Estimates, from a fitted model

Columns: ML-estimated work function [electron volts]; ML-estimated mean atomic volume [Å^3]; ML-estimated bulk modulus K [gigapascals]; ML-estimated enthalpy of formation ΔH_f [eV/atom]
Ag3B6Er3Si3W: 4.0 13.82 146 -0.47
CH5Sb2GeCl3: 4.9 19.16 11.8 -0.34
Cl3H6NOSn: 4.9 14.32 15.3 -0.79
AgGdS3Sr: 4.3 23.2 59 -1.84
H6Sm: 4.2 8.84 44.8 -0.29
BrTbTe: 4.7 33.8 25.5 -1.82
La0.66Ca2.34Mn2O7: 4.8 11.48 154 -2.82
GaNa3Sb2: 3.5 28.4 24.1 -0.43
Bi2MgO4: 5.0 15.33 59 -1.73
YTeCl: 4.7 31.8 29.0 -2.03
Mg0.8015Ni0.1414O: 4.5 9.36 164 -2.78
Nb2O11Tl4: 5.6 12.96 145 -1.65
K6Se4Sn: 3.3 34.3 18.3 -1.17
NaNi2Sb2: 3.7 19.77 59 -0.32
dibromine trioxide (Br2O3): 5.6 17.89 16.6 -0.04